Machine-learning estimates, not calculations

Q: What does surrogate r2SCAN+rVV10 give for P63/mmc MgMoN2(0001) grown on Pnma lanthanum indate (110)?
A: The work of separation W_sep is 2.89 J/m2.